Rough figures, taken from calculations and perturbed at random

Compound & Case & Functional & 2D migration barrier in the (0 0 1) plane [eV] \\
\hline
wurtzite ZnO & migration of the B interstitial, triply positive & approximate r2SCAN & 1.28 \\